Learned estimates of DFT results for possibly hypothetical materials.

| Formula | Space group | Method | Lowest plasmon energy ħω_pl [eV] |
|---|---|---|---|
| ZnGa2 | P-3m1, No. 164 | ML-r2SCAN | 13.5 |
| SrZn5Ga7 | Imm2 | ML-r2SCAN | 12.9 |